Estimates for ideal, clean interfaces

film of trigonal Ta2N(0001) on cubic CaTe(100)
functional: surrogate r²SCAN+rVV10
remark: this method failed a lab check: work of separation
work of separation: 1.61 J/m²

film of cubic BaZrO3(110) on cubic Li2O(111)
functional: surrogate r²SCAN+rVV10
work of separation: 0.48 J/m²

film of hexagonal Er(0001) on orthorhombic HfSi(110)
functional: surrogate r²SCAN+rVV10
work of separation: 2.76 J/m²

film of hexagonal Zr5Al3C(10-11) on tetragonal YSi2(103)
functional: surrogate r²SCAN+rVV10
work of separation: 2.81 J/m²

film of trigonal Cs2PtC2(10-10) on orthorhombic Ag2SO4(001)
functional: surrogate r²SCAN+rVV10
work of separation: 0.58 J/m²

film of hexagonal V2GaC(10-10) on cubic TiN(100)
functional: surrogate r²SCAN+rVV10
work of separation: 1.06 J/m²

Pm-3m YZn(100) on Pm-3m LuPd(100)
functional: surrogate r²SCAN+rVV10
work of separation: 3.49 J/m²

film of cubic PbS(111) on trigonal Ge2Sb2Te5(0001)
functional: surrogate r²SCAN+rVV10
work of separation: 0.3 J/m²

I4/mmm VNi3(101) on P6222 NbSi2(10-10)
functional: surrogate r²SCAN+rVV10
work of separation: 5.02 J/m²

film of cubic V3Ge(100) on cubic BaMoO3(100)
functional: surrogate r²SCAN+rVV10
work of separation: 3.22 J/m²

film of cubic RbAu(110) on cubic GaN(110)
functional: surrogate r²SCAN+rVV10
work of separation: 0.8 J/m²

Pm-3m ThRh3(100) on Fm-3m NaCl(100)
functional: surrogate r²SCAN+rVV10
remark: this method failed a lab check: work of separation
work of separation: 0.78 J/m²

film of cubic AlSb(100) on cubic Ca4Al6O13(100)
functional: surrogate r²SCAN+rVV10
work of separation: 1.11 J/m²

Na(110) on Ga2O3(11−20) (corundum structure)
functional: surrogate r²SCAN+rVV10
remark: this method failed a lab check: a work of adhesion's change between two substrates
work of separation: 1.3 J/m²

Pm-3m Pd3Sn(111) on P-3m1 ZrSe2(0001)
functional: surrogate r²SCAN+rVV10
remark: this method failed a lab check: work of separation
work of separation: 0.9 J/m²

film of cubic GdSb(100) on hexagonal LiPd(10-10)
functional: surrogate r²SCAN+rVV10
work of separation: 2.3 J/m²

film of tetragonal MnAl(001) on orthorhombic BiTi8O7(010)
functional: surrogate r²SCAN+rVV10
work of separation: 2.42 J/m²

film of monoclinic PbTi3O7(001) on hexagonal ZnO(0001)A
functional: surrogate r²SCAN+rVV10
work of separation: 1.2 J/m²

film of cubic Co2MnSi(211) on cubic KMgF3(100)
functional: surrogate r²SCAN+rVV10
remark: this method failed a lab check: work of separation
work of separation: 0.59 J/m²

Im-3m Ta(111) on F-43m CdTe(111)B
functional: surrogate r²SCAN+rVV10
remark: this method failed a lab check: work of separation
work of separation: 2.43 J/m²

film of tetragonal NbPd3(101) on cubic ZnS(110)
functional: surrogate r²SCAN+rVV10
remark: this method failed a lab check: work of separation
work of separation: 2 J/m²

film of hexagonal Ti5Si3(10-10) on orthorhombic Ni2Si(001)
functional: surrogate r²SCAN+rVV10
work of separation: 4.65 J/m²

film of cubic SmRh(110) on tetragonal MnPd(110)
functional: surrogate r²SCAN+rVV10
work of separation: 2.91 J/m²

Fddd TiGe2(111) on R-3c Ni3C(11-23)
functional: surrogate r²SCAN+rVV10
work of separation: 3.45 J/m²

Fm-3m Co(111) on Fm-3m Ir(110)
functional: surrogate r²SCAN+rVV10
work of separation: 4.65 J/m²

film of rhombohedral Ti2O3(11-20) on orthorhombic Na2PtO2(011)
functional: surrogate r²SCAN+rVV10
remark: this method failed a lab check: work of separation
work of separation: 0.54 J/m²

film of cubic Co2FeAl(111) on trigonal Nd2O3(0001)
functional: surrogate r²SCAN+rVV10
remark: this method failed a lab check: work of separation
work of separation: 2.09 J/m²

film of hexagonal NiSb(0001) on hexagonal Zr5Ge3(0001)
functional: surrogate r²SCAN+rVV10
work of separation: 3.02 J/m²

film of orthorhombic Y3Ge5(001) on cubic Au(100)
functional: surrogate r²SCAN+rVV10
work of separation: 2.58 J/m²

film of hexagonal FeSn(10-10) on cubic TiW(100) [bcc (100)]
functional: surrogate r²SCAN+rVV10
work of separation: 3.22 J/m²

interface between Cu3Au(111) and PdCoO2(01−12)
functional: surrogate r²SCAN+rVV10
remark: this method has passed no lab check, and failed one on pairs that react
work of separation: 1.95 J/m²

Ir(111) on LiYF4(112) (scheelite structure)
functional: surrogate r²SCAN+rVV10
remark: this method failed a lab check: a work of adhesion's change between two substrates
work of separation: 0.54 J/m²